Properties predicted by machine learning (not simulated directly).

## BaYAgTe3 in Cmcm, Cl on Te's site, in the growth that favours it most
ML-r2SCAN+rVV10 with HSE06 band edges results
remark: further charges may be stable
defect formation energy at the valence band maximum (q = 0): 1.76 eV

## scandium sesquisulfide in P-1, no. 2, fluorine-for-sulfur substitution, growth conditions giving the lowest defect formation energy
ML-r2SCAN with HSE06 band edges results
remark: further charges may be stable
defect formation energy at the valence band maximum (q = 0): 1.34 eV

## Zr2SeS3 in C2/m, no. 12, chlorine-for-sulfur substitution, growth conditions giving the lowest defect formation energy
ML-r2SCAN+rVV10 with HSE06 band edges results
remark: further charges may be stable
defect formation energy at the valence band maximum (q = 0): 0.26 eV

## Nb3TeBr7 in P3m1, no. 156, tellurium vacancy, growth conditions giving the lowest defect formation energy
ML-r2SCAN+rVV10 with HSE06 band edges results
remark: further charges may be stable
defect formation energy at the valence band maximum (q = 0): 1.98 eV

## TiCa5SiO9 in P2_1/m, no. 11, titanium vacancy, growth conditions giving the lowest defect formation energy
ML-r2SCAN with HSE06 band edges results
remark: further charges may be stable
defect formation energy at the valence band maximum (q = 0): 4.55 eV

## BaSi6ON8 in Imm2, no. 44, manganese-for-silicon substitution, growth conditions giving the lowest defect formation energy
ML-r2SCAN with HSE06 band edges results
remark: further charges may be stable
defect formation energy at the valence band maximum (q = 0): 2.21 eV

## CdSb-type zinc monoarsenide, oxygen-for-arsenic substitution, growth conditions giving the lowest defect formation energy
ML-r2SCAN with HSE06 band edges results
remark: further charges may be stable
defect formation energy at the valence band maximum (q = 0): 2.33 eV

## Ca2TiSe4 in P21/m, Sb on Se's site, in the growth that favours it most
ML-r2SCAN+rVV10 with HSE06 band edges results
remark: further charges may be stable
defect formation energy at the valence band maximum (q = 0): 2.03 eV

## In2Ca2O5 in P-1, no. 2, indium vacancy, growth conditions giving the lowest defect formation energy
ML-r2SCAN with HSE06 band edges results
remark: further charges may be stable
defect formation energy at the valence band maximum (q = 0): 4.11 eV

## germanium monoselenide in Pnma, no. 62, nitrogen-for-selenium substitution, growth conditions giving the lowest defect formation energy
ML-r2SCAN+rVV10 with HSE06 band edges results
remark: further charges may be stable
defect formation energy at the valence band maximum (q = 0): 2.42 eV

## CdCuAgGeSe4 in I-4, no. 82, aluminum-for-germanium substitution, growth conditions giving the lowest defect formation energy
ML-r2SCAN+rVV10 with HSE06 band edges results
remark: further charges may be stable
defect formation energy at the valence band maximum (q = 0): 0.85 eV

## gallium monosulfide in P-6m2, no. 187, selenium-for-sulfur substitution, growth conditions giving the lowest defect formation energy
ML-r2SCAN+rVV10 with HSE06 band edges results
remark: further charges may be stable
defect formation energy at the valence band maximum (q = 0): 0.05 eV

## AuLaBaTeSe2 in Cmcm, no. 63, magnesium-for-lanthanum substitution, growth conditions giving the lowest defect formation energy
ML-r2SCAN+rVV10 with HSE06 band edges results
remark: further charges may be stable
defect formation energy at the valence band maximum (q = 0): 1.35 eV

## MoWTe2S2 in P-6m2, no. 187, chlorine-for-sulfur substitution, growth conditions giving the lowest defect formation energy
ML-r2SCAN+rVV10 with HSE06 band edges results
remark: further charges may be stable
defect formation energy at the valence band maximum (q = 0): 1.23 eV

## GaAlP2 in I-42d, C on P's site, in the growth that favours it most
ML-r2SCAN with HSE06 band edges results
remark: further charges may be stable
defect formation energy at the valence band maximum (q = 0): 2.36 eV

## La5GdO8 in P3m1, O vacancy, in the growth that favours it most
ML-r2SCAN with HSE06 band edges results
remark: further charges may be stable
defect formation energy at the valence band maximum (q = 0): 0.82 eV

## CaCdS2 in P-4m2, no. 115, cadmium antisite on the calcium site, growth conditions giving the lowest defect formation energy
ML-r2SCAN+rVV10 with HSE06 band edges results
remark: further charges may be stable
defect formation energy at the valence band maximum (q = 0): -0.09 eV

## SnCuLa3Se7 in P6_3, no. 173, vanadium-for-lanthanum substitution, growth conditions giving the lowest defect formation energy
ML-r2SCAN+rVV10 with HSE06 band edges results
remark: further charges may be stable
defect formation energy at the valence band maximum (q = 0): 1.50 eV

## Na2CuSb in Cmcm, Na on Cu's site, in the growth that favours it most
ML-r2SCAN+rVV10 with HSE06 band edges results
remark: further charges may be stable
defect formation energy at the valence band maximum (q = 0): 0.77 eV

## AsP7Te12 in C2/m, no. 12, phosphorus vacancy, growth conditions giving the lowest defect formation energy
ML-r2SCAN+rVV10 with HSE06 band edges results
remark: further charges may be stable
defect formation energy at the valence band maximum (q = 0): 0.83 eV

## SiSe2 in P21/c, O on Se's site, in the growth that favours it most
ML-r2SCAN+rVV10 with HSE06 band edges results
remark: further charges may be stable
defect formation energy at the valence band maximum (q = 0): 0.73 eV

## Tl4Al6SiS13 in I-4c2, S on Tl's site, in the growth that favours it most
ML-r2SCAN with HSE06 band edges results
remark: further charges may be stable
defect formation energy at the valence band maximum (q = 0): 1.54 eV

## Ba6SrZrB6O18 in R-3, no. 148, lanthanum-for-barium substitution, growth conditions giving the lowest defect formation energy
ML-r2SCAN with HSE06 band edges results
remark: further charges may be stable
defect formation energy at the valence band maximum (q = 0): 1.23 eV

## SnCdSbP in Cc, no. 9, vanadium-for-tin substitution, growth conditions giving the lowest defect formation energy
ML-r2SCAN+rVV10 with HSE06 band edges results
remark: further charges may be stable
defect formation energy at the valence band maximum (q = 0): 1.89 eV